According to ML-r²SCAN+rVV10, a film of Fm-3m TiN(100) on P2/c MgWO4(110), lattice match 3 (remark: this method failed a lab check) has a work of separation of 1.1 J/m².

According to ML-HSE06, Cr3 K2 Na1 O12 Sn2 Ti1 (space group P-1, no. 2) has an estimated band gap of 3.9 eV.

At the ML-r²SCAN+rVV10 level, a film of P6_3/mmc NiAs(10-10) on R-3m BaTiF6(01-12) (remark: this method failed a lab check) shows a work of separation of 0.3 J/m².

At the ML-DD-RSH-CAM level, a substitutional silicon impurity at the aluminum site in ordered Ga1.5Al0.5O3 (space group R-3, no. 148) (remark: further charges may be stable) shows a transition level above valence band (+1/0) of 6.7 eV.

According to ML-r2SCAN, a (12-32)-oriented surface of Al6 O12 V5 (space group R3, no. 146) has a surface energy of 1.8 J/m².

At the ML-r²SCAN+rVV10 level, ordered RbInSe0.5S1.5 (space group R3m, no. 160) shows a shear modulus of 22 GPa.

At the ML-r²SCAN+rVV10 level, Ag19 Te2 (space group P-4m2, no. 115) shows a bulk modulus of 93 GPa.

According to ML-r2SCAN, a (0 0 1)-oriented surface of Ba4 C4 Zr1 (space group C2/m, no. 12) has a surface energy of 0.2 J/m².

According to ML-r2SCAN, N6 Ra1 V2 (space group C222, no. 21) has an electronic permittivity of 9.

At the ML-HSE06 level, O on Hg's site in KHg2AlTe4 (space group I222) (remark: further charges may be stable) shows a transition level above valence band (0/-1) of 0.8 eV.

According to ML-r²SCAN on a learned potential's paths, interstitial rhodium (Rh_{i}) diffusion in Ge4 Ir1 Rh2 (space group C2/m, no. 12) (path: the easiest) has a migration barrier of 1.1 eV.

At the ML-r²SCAN+rVV10 level, monolayer PdSe2 on NiSi2(110) shows a unrelaxed work of separation of 1.5 J/m².

According to ML-r²SCAN+rVV10, Ga2 S3 (space group C222_1, no. 20) (temperature: 300 K) has an isotopically pure lattice thermal conductivity of 10 W/(m K).

At the ML-r2SCAN level, B1 Fe1 Hf1 Ir1 (space group F-43m, no. 216) shows a formation energy of -0.5 eV per atom.

At the ML-r²SCAN+rVV10 with HSE06 band edges level, a substitutional lanthanum impurity at the potassium site in Be1 H14 K4 Os1 Ru1 (space group P2_1, no. 4) (remark: further charges may be stable) shows a transition level above valence band (0/-1) of 3.9 eV.

At the ML-r²SCAN+rVV10 level, CaCO3·5H2O (space group P1, no. 1) shows a bulk modulus of 39 GPa.

According to ML-r²SCAN+D3, Ge0.06As0.12Te0.82 glass (remark: a learned potential made the glass) has a formation energy of 0.1 eV/atom.

At the ML-r2SCAN level, an OsPt/SiO2 gate stack (remark: a learned potential made the glass) shows a unrelaxed work of separation of 0.5 J/m².

According to ML-r²SCAN+rVV10 with HSE06 band edges, R-3m AgScO2(01-12) contacted by P6/mmm SrAg5(0001) (remark: this method failed a lab check) has an electron barrier of 1.1 eV.

According to ML-r2SCAN, a crystalline TaTiN2/Al2O3 gate stack (remark: a learned potential made the glass; this method failed a lab check) has an effective work function of 5.0 eV.

According to ML-r2SCAN, the (011) surface of NaNb8In (space group Pmma) has an adsorption energy of OH by r2SCAN of -2.2 eV.

At the ML-r²SCAN+rVV10 level, P-3m1 SnS2(0001) on Pnnm InS(010) (remark: this method failed a lab check) shows a work of separation of 0.2 J/m².

According to ML-r²SCAN+U, O4 Pt1 Te1 (space group P2_1/c, no. 14) has a formation energy of -0.9 eV per atom.

According to ML-r2SCAN, ordered Na0.75Li0.25Si (space group Pnma, no. 62) has a bulk modulus of 26 GPa.

At the ML-r2SCAN level, Cl3 Ge1 Sn4 (space group I4/mmm, no. 139) shows a plasma frequency of 3.3 eV.

According to ML-r²SCAN and r²SCAN+rVV10, Ag1 Au1 I8 O24 Tl2 (space group Cm, no. 8) has a static dielectric constant of 14.

At the ML-r2SCAN level, a CdLa/Al2O3 gate stack (remark: a learned potential made the glass) shows a unrelaxed work of separation of 2.5 J/m².

According to an ML model of the study of a defect (r²SCAN+rVV10, against HSE06's band edges), a substitutional tellurium impurity at the arsenic site in As1 O3 Sb1 (space group P2_1/c, no. 14) (remark: further charges may be stable) has a defect's formation energy in mid-gap, under the growth that favours it of 1.4 eV.

According to ML-HSE06, a hydrogen interstitial defect in Hf1 O5 S1 (space group C2/c, no. 15) (remark: further charges may be stable) has a transition level above valence band (0/-1) of 4.5 eV.

At the ML-r2SCAN level, Rb2LiPO4 (space group Cmc21) (at 300 K) shows an isotopically pure lattice thermal conductivity of 1.1 W/(m K).

According to ML-r²SCAN with HSE06's shift, amorphous Si37Ba34Ge29 oxide (remark: a learned potential made the glass; this method failed a lab check) has an estimated Tauc gap of 5.3 eV.

According to ML-r2SCAN, Te at infinite dilution in Nb (space group P6_3/mmc, no. 194) has a heat of solution from its element of -0.6 eV.